Within ML-r2SCAN meta-GGA, the neutral Ga vacancy in orthorhombic nickel palladium gallium silicide (Ni₂Pd₄GaSi₅) (Pmc2₁) (Ga-rich regime) is found to have a formation enthalpy of 1.47 eV. The neutral Cu vacancy in rhombohedral ScCu₉Sb₃Pt₄ (R-3m) (Cu-rich regime) was studied in ML-r2SCAN meta-GGA, where its formation enthalpy equals 0.16 eV. Within ML-GGA-PBEsol, the neutral N vacancy in trigonal sodium hafnium nitride (NaHf₂N₃) (P-3m1) (N-rich regime) is found to have a formation enthalpy of 4.16 eV. Within ML-r2SCAN meta-GGA, the neutral Se vacancy in cubic CdSeO₄ (F-43m) (Se-rich regime) is found to have a formation enthalpy of 6.68 eV.